# Learned estimates of DFT results for materials that may not exist

Ti2In3FeO9 in C2/c
functional: ML-r2SCAN+U
bulk modulus B0: 178 GPa

NaRuTlO5 in C2/c
functional: ML-DFT-r2SCAN
bulk modulus B0: 42 GPa

Zr3Ta2Co5 in C2
functional: ML-DFT-r2SCAN
bulk modulus B0: 171 GPa

BaMg3Pt in Pm-3m
functional: ML-DFT-PBEsol
bulk modulus B0: 45 GPa

Co2Fe3Ge in R-3m
functional: ML-DFT-r2SCAN
bulk modulus B0: 179 GPa

LuFe2CrTe6 in R3
functional: ML-DFT-r2SCAN
bulk modulus B0: 48 GPa

Rb2Ba5Sr3Ga3H27 in P-1
functional: ML-DFT-r2SCAN
bulk modulus B0: 27 GPa

K7Ba2Lu7Si21W21Au in P4/mbm
functional: ML-r2SCAN+rVV10
bulk modulus B0: 61 GPa